Machine-learning estimates, not calculations

According to surrogate DFT-HSE06, a vacancy of O next to interstitial Na in monoclinic HfO2 (P21/c) has a pair binding energy (isolated defects minus complex) for Fermi level at the host's own trapped hole's level of -0.13 eV.

At the estimated DFT-HSE06 level, a pair made of a cobalt interstitial defect and an oxygen interstitial defect ($\mathrm{Co_{i}}$–$\mathrm{O_{i}}$) in Si-I shows a pair binding energy (isolated defects minus complex) for $\mathrm{Co_{i}}^{0}$ + $\mathrm{O_{i}}^{0}$ -> ($\mathrm{Co_{i}}$–$\mathrm{O_{i}}$)$^{0}$ of 0.39 eV.

At the ML-predicted DFT-HSE06 level, Na on Zr's site next to Ta on Zr's site in monoclinic ZrO2 (P21/c) shows a pair binding energy (isolated defects minus complex) for $\mathrm{Na_{Zr}}^{-1}$ + $\mathrm{Ta_{Zr}}^{+1}$ -> ($\mathrm{Na_{Zr}}$–$\mathrm{Ta_{Zr}}$)$^{0}$ of 0.33 eV.

According to ML-DFT-HSE06, a pair made of a cadmium substitutional on gallium and a molybdenum substitutional on gallium ($\mathrm{Cd_{Ga}}$–$\mathrm{Mo_{Ga}}$) in monoclinic Ga$_{2}$O$_{3}$ has a pair binding energy (isolated defects minus complex) for neutral pair from neutral constituents of 2.73 eV.

According to ML-estimated DFT-HSE06, a pair made of substitutional magnesium and interstitial germanium ($\mathrm{Mg_{Ge}}$–$\mathrm{Ge_{i}}$) in α-Ge has a pair binding energy (isolated defects minus complex) for neutral pair from neutral constituents of 2.87 eV.

According to ML-estimated DFT-HSE06, a pair made of a phosphorus substitutional on nitrogen and a tellurium substitutional on nitrogen ($\mathrm{P_{N}}$–$\mathrm{Te_{N}}$) in wurtzite GaN (P6$_{3}$mc, no. 186) has a pair binding energy (isolated defects minus complex) for $\mathrm{P_{N}}^{0}$ + $\mathrm{Te_{N}}^{+2}$ -> ($\mathrm{P_{N}}$–$\mathrm{Te_{N}}$)$^{+2}$ of 0.4 eV.

At the ML-predicted DFT-HSE06 level, a pair made of a silver substitutional on tungsten and a phosphorus substitutional on selenium ($\mathrm{Ag_{W}}$–$\mathrm{P_{Se}}$) in 2H-WSe$_{2}$ shows a pair binding energy (isolated defects minus complex) for $\mathrm{Ag_{W}}^{0}$ + $\mathrm{P_{Se}}^{0}$ -> ($\mathrm{Ag_{W}}$–$\mathrm{P_{Se}}$)$^{0}$ of 0.8 eV.

According to estimated DFT-HSE06, a pair made of a tantalum substitutional on aluminum and a lithium interstitial defect ($\mathrm{Ta_{Al}}$–$\mathrm{Li_{i}}$) in θ-Al$_{2}$O$_{3}$ (C2/m, no. 12) has a pair binding energy (isolated defects minus complex) for $\mathrm{Ta_{Al}}^{+2}$ + $\mathrm{Li_{i}}^{+1}$ -> ($\mathrm{Ta_{Al}}$–$\mathrm{Li_{i}}$)$^{+3}$ of -0.92 eV.

According to ML-DFT-HSE06, C on Si's site next to Cl on C's site in 3C-SiC (F-43m) has a pair binding energy (isolated defects minus complex) for neutral pair from neutral constituents of 2.43 eV.

At the estimated DFT-HSE06 level, Fe on Ge's site next to P on Ge's site in alpha-quartz GeO2 (P3121) shows a pair binding energy (isolated defects minus complex) for $\mathrm{Fe_{Ge}}^{+1}$ + $\mathrm{P_{Ge}}^{+1}$ -> ($\mathrm{Fe_{Ge}}$–$\mathrm{P_{Ge}}$)$^{+2}$ of -0.27 eV.

According to ML-DFT-HSE06, a pair made of an indium substitutional on silicon and an oxygen interstitial defect ($\mathrm{In_{Si}}$–$\mathrm{O_{i}}$) in zinc-blende SiGe (an ordered alloy) has a pair binding energy (isolated defects minus complex) for neutral pair from neutral constituents of -0.06 eV.

At the ML-estimated DFT-HSE06 level, B on Ga's site next to F on Sb's site in zinc-blende GaSb (F-43m) shows a pair binding energy (isolated defects minus complex) for $\mathrm{B_{Ga}}^{0}$ + $\mathrm{F_{Sb}}^{+2}$ -> ($\mathrm{B_{Ga}}$–$\mathrm{F_{Sb}}$)$^{+2}$ of 0.14 eV.

At the ML-predicted DFT-HSE06 level, interstitial Cu next to interstitial P in zinc-blende InP (F-43m) shows a pair binding energy (isolated defects minus complex) for $\mathrm{Cu_{i}}^{+1}$ + $\mathrm{P_{i}}^{0}$ -> ($\mathrm{Cu_{i}}$–$\mathrm{P_{i}}$)$^{+1}$ of 0.37 eV.

According to ML-predicted DFT-HSE06, a pair made of an oxygen substitutional on nitrogen and a lithium interstitial defect ($\mathrm{O_{N}}$–$\mathrm{Li_{i}}$) in β-Si$_{3}$N$_{4}$ has a pair binding energy (isolated defects minus complex) for $\mathrm{O_{N}}^{-1}$ + $\mathrm{Li_{i}}^{+1}$ -> ($\mathrm{O_{N}}$–$\mathrm{Li_{i}}$)$^{0}$ of 1.51 eV.

According to ML-DFT-HSE06, a pair made of a scandium substitutional on zinc and a potassium interstitial defect ($\mathrm{Sc_{Zn}}$–$\mathrm{K_{i}}$) in wurtzite ZnO (P6$_{3}$mc, no. 186) has a pair binding energy (isolated defects minus complex) for $\mathrm{Sc_{Zn}}^{+1}$ + $\mathrm{K_{i}}^{+1}$ -> ($\mathrm{Sc_{Zn}}$–$\mathrm{K_{i}}$)$^{+2}$ of -0.44 eV.

According to ML-estimated DFT-HSE06, a pair made of substitutional boron and substitutional vanadium in C (Fd$\bar{3}$m, no. 227) has a pair binding energy (isolated defects minus complex) for $\mathrm{B_{C}}^{-1}$ + $\mathrm{vanadium_{C}}^{+1}$ + h⁺ -> ($\mathrm{B_{C}}$–$\mathrm{vanadium_{C}}$)$^{+1}$ of 1.79 eV.